Within ML-RPBE, a strontium metaantimonate(101̄) slab (No. 12) is found to have a DFT-RPBE adsorption energy E_ads of Cl of 0.52 eV.

Within ML-RPBE, a nickel(II) orthosilicate spinel(100) slab is found to have a DFT-RPBE adsorption energy E_ads of H of -0.36 eV.

a GaV₃Al₆(311̄) slab (No. 11) was studied in ML-DFT-r2SCAN, where its ΔE_ads(COOH) at the r²SCAN level equals -1.76 eV.

Within ML-RPBE, a W₂SiC₂(001) slab (No. 119) is found to have a DFT-RPBE adsorption energy E_ads of O of -0.35 eV.